These calculated values have been blurred a little, so none is exact.

When W hopping between interstitial positions in tetragonal SnO (charge state +2, unpaired electrons: 2) (remark: The search reached its limit of time before it had tried every likely hop, so a lower path is likelier than usual; r2SCAN's barrier changed by +0.36 eV from the smaller supercell to the larger, so it may not be converged in the cell's size; If the spin changes on the way, to 0 unpaired electrons, the barrier in r2SCAN could be as low as 2.15 eV; If the spin changes on the way, to 0 unpaired electrons, the barrier in HSE06 could be as low as 2.08 eV) is treated with approximate r2SCAN, the activation barrier for 3D migration (upper bound) is about 2.8 eV.
Within the approximate r²SCAN with HSE06 band edges approximation, the Ec − EF at the interface for WIr on GaN(10-10) (remark: this method failed its lab check) takes the value 0.8 eV.
System: a film of zinc telluride (100) (F-43m) on AgIn5Se8 (001) (P-42m); functional: approximate r²SCAN+rVV10 with HSE06 band edges; VBO (ZnTe − AgIn5Se8): 2.0 eV.
Turning to a Σ27(115) iridium grain boundary (second variant) with hydrogen replacing the host atom at the small-volume site, the approximate r²SCAN (Ansatz, on a learned potential's structure, mesh ang: 45) segregation energy per defect amounts to -0.5 eV.
Entry for C on N's site next to Zn on Ga's site in wurtzite GaN (P63mc): approximate r2SCAN minimum energy found with respect to the nearest pair for charge -2 and defect–defect distance 3.23 Å = -0.68 eV.
